Q: What does ML-r²SCAN with HSE06 band edges give for K on Ba's site in Ba3SrSi2 (Ibam) (remark: further charges may be stable)?
A: The E(0/+) - E$_{VBM}$ is 0.0 eV.

Q: What does ML-r2SCAN meta-GGA give for Mg$_5$Al$_6$O$_{14}$ (R$\bar{3}$m) (temperature: 300)?
A: The average LTC at 300 K excluding isotope scattering, from r2SCAN Boltzmann transport calculations is 21 W m⁻¹ K⁻¹.

Task: estimate the ML-r²SCAN with HSE06 band edges result for a Sc interstitial ($\mathrm{Sc_{i}}$) in Ba$_3$Sc$_4$S$_9$ (R$\bar{3}$m) (at the chemical potential limit most favorable to the defect) (remark: further charges may be stable).
Answer: formation energy with the Fermi level at midgap 0.3 eV

Task: estimate the ML-RPBE result for a (001)-oriented surface of La$_9$Pr$_6$Ga$_3$Ag$_2$Rh$_{20}$ (C2/m).
Answer: C adsorption energy (RPBE) 2.3 eV

Task: estimate the ML-r2SCAN meta-GGA result for Be$_2$Al$_3$Zn$_{12}$FePt$_3$ (R$\bar{3}$m).
Answer: formation energy from the elements -0.3 eV/atom

Q: What does ML-r²SCAN+rVV10 give for a (11$\bar{1}$)-oriented surface of BaPr$_2$CoS$_5$ (P$\bar{1}$) (from the bulk band edges) (remark: 4f levels left out)?
A: The ionization potential is 5.2 eV.

Q: What does ML-r²SCAN+rVV10 give for LiTlThCl$_6$ (P$\bar{3}$1c)?
A: The conduction-band effective mass is 11 m_e.

Task: estimate the ML-r2SCAN meta-GGA result for a (113)-oriented surface of Fe$_6$Al$_{13}$ (Fmmm).
Answer: surface energy σ 1.6 J/m2

Q: What does ML-r²SCAN+rVV10 give for I41md TaP(001) on I4/mmm Pt2Si(101) (remark: this method failed a lab check)?
A: The work of interfacial separation is 4.0 J/m2.

Task: estimate the ML-r2SCAN meta-GGA result for a neutral O vacancy in Mg8Ru8O27 (R3m) (O-rich).
Answer: formation energy 2.0 eV

Q: What does ML-r²SCAN+rVV10 give for Li2ReBr3Cl3 (P31c)?
A: The conduction-band effective mass is 6 m_e.

Q: What does ML-r²SCAN+U+rVV10 give for TlMgUBr6 (P-31c)?
A: The conduction-band effective mass is 6 m_e.

Task: estimate the ML-r²SCAN with HSE06's shift result for amorphous Si56Mo44 oxide (remark: a learned potential made the glass; this method failed a lab check).
Answer: predicted Tauc gap 4.3 eV

Task: estimate the ML-r2SCAN meta-GGA result for AlGa$_3$N$_4$ (Cm).
Answer: clamped-ion dielectric permittivity ε(∞) 5.1

Q: What does ML-r2SCAN meta-GGA give for Ti2Ir2O7 (C2/c)?
A: The formation energy from the elements is -2.0 eV/atom.

Task: estimate the ML-r²SCAN+rVV10 result for BaSb$_2$F$_{12}$ (2L) (remark: this method failed a lab check).
Answer: interlayer separation energy 0.28 J/m2

Q: What does ML-r²SCAN with HSE06 band edges give for Gd on the Ba site ($\mathrm{Gd_{Ba}}$) in BaSc$_2$Si$_3$O$_{10}$ (P2$_1$/m) (at the chemical potential limit most favorable to the defect) (remark: further charges may be stable)?
A: The formation energy with the Fermi level at midgap is -0.1 eV.

Task: estimate the ML-r²SCAN+U result for Mg$_3$Mn$_9$Cr$_{12}$W$_2$O$_{36}$ (P1) (remark: without LO-TO splitting).
Answer: highest phonon wavenumber at q = 0 (without LO–TO splitting) 707 cm⁻¹

Task: estimate the ML-r²SCAN with HSE06 band edges result for P on the N site ($\mathrm{P_{N}}$) in CaTiN$_2$ (Pmc2$_1$) (remark: further charges may be stable).
Answer: E(-/0) - E$_{VBM}$ 2.2 eV

Q: What does ML-r2SCAN meta-GGA give for Al6MoO12 (R-3)?
A: The bulk modulus K is 237 GPa.

Task: estimate the ML-r2SCAN meta-GGA result for Mo$_6$Ni$_{16}$Zr$_{78}$ metallic glass (remark: a learned potential made the glass; the modulus is about 15% above a fully relaxed glass's).
Answer: Young's modulus 68 GPa

Task: estimate the ML-r²SCAN with HSE06 band edges result for Fe on Ag's site in ThAg2P2 (P-3m1) (in the growth that favours it most) (remark: further charges may be stable).
Answer: formation energy with the Fermi level at midgap 0.9 eV

Task: estimate the ML-rev-vdW-DF2 result for Cu$_2$CrTe$_3$ (C2/m).
Answer: formation energy from the elements 0.0 eV/atom

Q: What does ML-r²SCAN+rVV10 give for MnCl$_2$ (2L) (remark: this method failed a lab check)?
A: The interlayer separation energy is 0.19 J/m2.